formula; symmetry; method; L*
Cu16Ag7PtAu8; P21/m; ML-r²SCAN; 84.6
Pt₂AgZn₁₆; R3m, #160; ML-r²SCAN; 85.5
Ba₂Sr₂Ir; P4/mmm, #123; ML-r²SCAN; 73.1
Ta₂Ir₅As; Pbam, #55; ML-r²SCAN; 77.5
SiAl₃; P6₃/mmc, #194; ML-r²SCAN; 95.3
Sc4MnCu; P4/mmm; ML-r²SCAN; 72.9
Nb₂TeSe₈; I422, #97; ML-r²SCAN+rVV10; 66.7
ordered Mg₂Al₀.₅Ga₀.₅; P4/mmm, #123; ML-r²SCAN+rVV10; 87.4
TiCo₉Cu₂; P4/mmm, #123; ML-r²SCAN; 83.0
LuZr₂₆O₅₄; Fm3̄m, #225; ML-r²SCAN; 43.9
Sr₂AuAs₂; C2/m, #12; ML-r²SCAN; 69.7
Ba₉La₆AlFe₁₉Sn₂₁; P4mm, #99; ML-r²SCAN; 73.0
Mg₂TaPt₃; P4/mmm, #123; ML-r²SCAN; 82.6
Dy2SiB3Pd2; P6mm; ML-r²SCAN; 74.4
Sr₈Zn; I4/mmm, #139; ML-r²SCAN; 85.4
Ba9Ca2La4In12; Fmmm; ML-r²SCAN; 79.5